Estimates from a network trained on simulations for real and hypothetical materials (not simulated directly):

Formula	Space group	System	Functional	Remark	Result
Ru (0001) on KBr (110)	-	-	ML-r2SCAN+rVV10 with HSE06 band edges	-	Schottky barrier to the conduction band 2.08 eV
Pb₂In₂O₅	Ima2	-	ML-r2SCANh	-	high-frequency relative permittivity 5.14
Pd₃Cu₃Ge₂	P6̄m2	-	ML-r2SCAN, quasi-harmonic to first order	-	α_V/3 at room temperature (r2SCAN) 17.6 ppm/K
LaV₃O₉	P2₁/m	nitrogen-on-oxygen substitution, in the growth that favours it most	ML-r2SCAN with HSE06 band edges	further charges may be stable	formation energy (E_F = E_g/2) 4.20 eV
CaY5PaGa6	I-4	(101) surface	ML-RPBE	-	adsorption energy of NH₂ calculated with the RPBE functional -1.36 eV
LaRhPdPt	Pmmm	-	ML-r²SCAN	-	plasma frequency 4.86 eV
NbVMo₆ (120)	Amm2	-	ML-r²SCAN	-	workfunction 4.04 eV
Na3BeScSi2O8	P21212	-	ML-r²SCAN	-	K_0 104 GPa
MoAl5 on CdS(10-10)	-	-	ML-r2SCAN with HSE06 band edges	this method failed a lab check	Schottky barrier to the conduction band -0.02 eV
Cu₂Te₁₂Os₃Pd₂	R3̄	-	ML-PBEsol + SOC	-	electrical resistivity at 300 K 89 μΩ-cm
monolayer SnO on TaSe2	-	-	ML-r2SCAN+rVV10	-	rigid work of separation 0.25 J/m²
Nb₂AlC (0001) [P6₃/mmc] contact to GaN (101̄0) [P6₃mc]	-	-	ML-r2SCAN+rVV10 with HSE06 band edges	this method failed a lab check	Schottky barrier to the conduction band 0.94 eV
TaN (100)–monolayer GaTe interface	-	-	ML-r2SCAN+rVV10	-	rigid work of separation 1.34 J/m²
Ni(111) on IrSi(011) (MnP structure)	-	-	ML-r2SCAN+rVV10	this method failed a lab check	W_sep 3.78 J/m²
BePdO₂	Imma	neutral oxygen vacancy, O-rich	ML-r²SCAN	-	formation enthalpy 3.72 eV
Zr₃Co₂Ru	P4/mmm	-	ML-r²SCAN	-	predicted E_gap 0.00 eV
Sr₂GdRe₂TiTe₈	P4/mbm	at 300 K	ML-r²SCAN	-	isotope-pure lattice thermal conductivity (LTC) 0.75 W/m·K
Li₄Fe₂Al₅ (010)	Cmcm	-	ML-r²SCAN	-	workfunction 3.11 eV
ScPO₄ (110) [I4₁/amd]/FeB (210) [Pnma] interface	-	-	ML-r2SCAN+rVV10	this method failed a lab check	W_sep 0.87 J/m²
Cu₂Mo₂PdO₈	R3̄m	-	ML-r2SCAN, quasi-harmonic to first order	-	α_V/3 at room temperature (r2SCAN) 12.6 ppm/K
BaTi₆Se₁₃	P1̄	-	ML-HSE06, on the structure from r2SCANh	-	electronic contribution to the relative permittivity at the HSE06 level 12.0
amorphous As12Ge7Se81	-	-	ML-r2SCAN+D3	a learned potential made the glass	ΔE_form 0.00 eV per atom
Sr₈RhPd₂Cu	Cmmm	-	ML-r²SCAN	-	plasma frequency 2.12 eV
Na₇In₂IO₁₀	C2/m	-	ML-r²SCAN	without LO-TO splitting	top zone-centre optical mode 646 1/cm
La₃Gd₂TiGe₃ (010)	Imm2	-	ML-r²SCAN	-	surface formation energy 0.81 J/m²
Ba₂AcFeO₆	Fm3̄m	-	ML-r2SCAN+U	-	m_e* 1.51 m0
Pd10In3	Pmmn	-	ML-r²SCAN	-	plasma frequency 4.02 eV
MgCrO4	Pnma	(110) surface	ML-r2SCAN+U+rVV10	-	surface formation energy 0.69 J/m²
(In₂O₃)₀.₂₈₂(WO₃)₀.₅₅₁(CaO)₀.₁₆₇ glass	-	-	ML-r²SCAN	a learned potential made the glass	low-frequency dielectric constant 12.9
(SiO₂)₀.₆₉₉(Y₂O₃)₀.₂₀₅(TiO₂)₀.₀₉₆ glass	-	-	an ML model of a learned potential	-	mass density 3.35 g cm⁻³
Pbcn Rh2S3(100) on I4/mmm SnF4(001)	-	-	ML-r2SCAN+rVV10	this method failed a lab check	W_sep 0.41 J/m²
Sc₀.₇₂Al₀.₁₉Mg₀.₀₉O₀.₆₁N₀.₅₆ glass	-	-	ML-r2SCAN+rVV10	a learned potential made the glass	per-atom formation energy -2.61 eV per atom